Machine-learning estimates, not calculations

ML-estimated r2SCAN+rVV10 predicts that tetragonal ZrS(001)/cubic Ca2Nb2O7(110) (remark: this method failed a lab check: work of separation) has an ideal work of separation of 0.83 J m-2. ML-estimated r2SCAN+rVV10 predicts that orthorhombic MgSiN2(010)/tetragonal Zr3GeO8(001) has an ideal work of separation of 2.94 J m-2. ML-estimated r2SCAN+rVV10 gives R-3m RbLuS2(0001) on Fmmm Cs2P3(111) an ideal work of separation of 0.32 J m-2. ML-estimated r2SCAN+rVV10 predicts that cubic LaB6(111)/orthorhombic MgB7(001) (remark: this method failed a lab check: work of separation) has an ideal work of separation of 2.44 J m-2. ML-estimated r2SCAN+rVV10 predicts that Pm-3m PrMg(100) on Pnma CaSnO3(001) (remark: this method failed a lab check: work of separation) has an ideal work of separation of 3.43 J m-2. ML-estimated r2SCAN+rVV10 gives Ag(111) on ZnGa2O4(001) (spinel structure) (remark: this method failed a lab check: a work of adhesion's change between two substrates) an ideal work of separation of 1.07 J m-2. ML-estimated r2SCAN+rVV10 gives cubic RuAl(111)/trigonal Ni2In3(01-11) an ideal work of separation of 3.3 J m-2. ML-estimated r2SCAN+rVV10 gives a film of Pd(001) on ilmenite-type MgTiO3(0001) (remark: this method failed a lab check: a work of adhesion's change between two substrates) an ideal work of separation of 1.01 J m-2. ML-estimated r2SCAN+rVV10 gives orthorhombic Pd7Se4(110)/tetragonal Pa(110) an ideal work of separation of 3.88 J m-2. ML-estimated r2SCAN+rVV10 gives a film of Pt(001) on rhombohedral MoB2-type MoB2(10−14) (remark: this method has passed no lab check, and failed one on pairs that react) an ideal work of separation of 4.39 J m-2. ML-estimated r2SCAN+rVV10 predicts that cubic V3Sb(100)/tetragonal Zr9S2(001) has an ideal work of separation of 3.86 J m-2. ML-estimated r2SCAN+rVV10 gives P-42m AgIn5Se8(001) on Fd-3m Ge(100) an ideal work of separation of 0.49 J m-2. ML-estimated r2SCAN+rVV10 predicts that orthorhombic NiGe(001)/cubic ScB12(100) has an ideal work of separation of 2.48 J m-2. ML-estimated r2SCAN+rVV10 predicts that a film of CoAl(110) on FeB-type ZrSi(210) (remark: this method has passed no lab check, and failed one on pairs that react) has an ideal work of separation of 3.16 J m-2. ML-estimated r2SCAN+rVV10 predicts that cubic NbFeSb(100)/orthorhombic CaCl2(010) has an ideal work of separation of 0.75 J m-2. ML-estimated r2SCAN+rVV10 gives Pnnm PtO2(110) on R-3m CaCN2(01-12) an ideal work of separation of 1.22 J m-2. ML-estimated r2SCAN+rVV10 gives P42/mnm TaO2(101) on Pnma SrCO3(001) (remark: this method failed a lab check: work of separation) an ideal work of separation of 1.36 J m-2. ML-estimated r2SCAN+rVV10 predicts that tetragonal MoO2(101)/cubic Cu(111) has an ideal work of separation of 1.75 J m-2. ML-estimated r2SCAN+rVV10 predicts that Fm-3m Al(110) on P63/mmc MnBi(10-10) has an ideal work of separation of 1.13 J m-2. ML-estimated r2SCAN+rVV10 predicts that cubic Ni(111)/rhombohedral Sr2NBr(0001) (remark: this method failed a lab check: work of separation) has an ideal work of separation of 0.54 J m-2. ML-estimated r2SCAN+rVV10 predicts that orthorhombic Ir3Si4(100)/hexagonal AlTi4N3(0001) has an ideal work of separation of 4.61 J m-2. ML-estimated r2SCAN+rVV10 gives Im-3m Li(110) on I4/mmm TiGa3(112) an ideal work of separation of 1.74 J m-2. ML-estimated r2SCAN+rVV10 predicts that cubic Mo3Ge(110)/cubic ZnTe(110) (remark: this method failed a lab check: work of separation) has an ideal work of separation of 2.36 J m-2. ML-estimated r2SCAN+rVV10 gives a film of Zr(0001) on ζ-Fe2N-type Mo2C(111) (remark: this method has passed no lab check, and failed one on pairs that react) an ideal work of separation of 4.33 J m-2.